Crystal & Space group & Case & Method & Ionization potential [eV] \\
\hline
BPIr2Se2(10-14) surface & R3m & from the bulk band edges & ML-r²SCAN & 5.37 \\
La3Al2CrO9(101) surface & C2 & from the bulk band edges & ML-r²SCAN & 5.44 \\
SrGa2S4(010) surface & Cccm & from the bulk band edges & ML-r²SCAN & 4.58 \\
CdTc2O8 & P-3m1 & (10-14) surface, from the bulk band edges & ML-HSE06 & 9.55 \\